Machine-learning estimates, not calculations

SiC (P63mc), Fe migration by the vacancy mechanism, 4H, on C's site, paired with a vacancy of C, charge 0
functional: ML-predicted DFT-r2SCAN
migration barrier: 4.44 eV